The numbers that follow are not calculations or measurements: all are machine-learned estimates of what the specified method would give. Some random noise has been added.

For the gold-magnesium pair (Au_In–Mg_Zn) in InGaZnO4 (P2/m, #10, ordered alloy), the pairing energy (isolated defects minus complex) for neutral pair from neutral constituents at the ML-estimated hybrid DFT (HSE06) level of theory is 0.53 eV.
If ML-estimated DFT (r2SCAN) is used for the Cu(111)/Al2O3(0001) (corundum type) interface with zirconium impurities at 5.1e14 cm⁻² (remark: not checked against measurements), the resulting separation energy per unit area (after relaxation, impurity kept on the side that minimizes the energy) is 2.5 J/m^2.
The value we adopt for the ML-estimated hybrid DFT (HSE06) association energy (neutral pair from neutral constituents, energy released on pairing) of an O-site vacancy neighboring Ge incorporated on the Sn sublattice in cassiterite (stannic oxide) is 0.5 eV.
The table lists the ML-estimated hybrid DFT (HSE06) pair binding energy (energy of the isolated neutral defects minus that of the neutral pair) for bromine on the S sublattice adjacent to substitutional copper on the W site in monolayer WS2 as 2.7 eV.
We report the ML-estimated DFT (r2SCAN) interfacial segregation energy (energy at the preferred interface site, taking the semiconductor interior as zero) for an interface between Sn (white tin) and Si(110) containing one tellurium atom in place of a host Si atom (remark: an idealized interface) as -1.8 eV.
This section concerns the amorphous Ba0.8La0.2O1.1/Si(001) interface with a single scandium interstitial (remark: an idealized interface; a learned potential made the glass), whose segregation energy per atom (most stable interface position minus a position inside the semiconductor) in ML-estimated DFT (r2SCAN) is about -1.5 eV.
The ML-estimated hybrid DFT (HSE06) result for the complex binding energy (energy cost of separating the pair) for neutral pair from neutral constituents of Ca on Be's site next to H on O's site in wurtzite BeO (P63mc) is 1.5 eV.
Here the relaxed adhesion energy (work per area to split the interface, minimized over which surface keeps the impurity) for fluorite-type SrF2(111) covered first with manganese at 5.6 atoms per nm² and then with Ni(001) (remark: not checked against measurements) is given by ML-estimated DFT (r2SCAN) as 0.9 J/m^2.
Using ML-estimated DFT (r2SCAN), we find that the relaxed separation work for HfO2(210) (polar orthorhombic hafnia type) covered first with boron at 9.6 atoms per nm² and then with Pd(111) (remark: not checked against measurements) is 1.47 J/m^2.
The entry for In(101) on MoSi-terminated A15-type Mo3Si(001) with 5.1 chlorine atoms per square nanometre where the two meet (remark: not checked against measurements) records the ML-estimated DFT (r2SCAN) work of separation (relaxed separated slabs minus the joined interface, per unit area, with the impurity on its preferred side) as about 0.6 J/m^2.
In this work, the relaxed separation work for an interface holding aluminum at a dose of 9.8e14 cm^-2 between CoAl(110) and Co-terminated FeSi-type CoSi(111) (remark: this method has passed no lab check, and failed one on pairs that react) at the ML-estimated r2SCAN+rVV10 level is 3.23 J/m^2.
The ML-estimated r2SCAN+rVV10 data give the work of separation (relaxed, with the impurity staying on whichever surface gives the lower energy) for W(110)/aluminium diboride-type ScB2(10-11) with oxygen at a dose of 1.2e15 cm^-2 between film and substrate (remark: this method has passed no lab check, and failed one on pairs that react) as 1.4 J/m^2.
Property: complex binding energy for neutral pair from neutral constituents (energy cost of separating the pair); system: the In–Mo complex (In_Ge–Mo_Ge) in Ge; ML-estimated hybrid DFT (HSE06) value: 0.3 eV.
With ML-estimated hybrid DFT (HSE06), the binding energy for a single nickel adatom and an added cobalt atom on top of the layer on neighbouring sites in monolayer WS2 (remark: all defects neutral) is 1.32 eV.
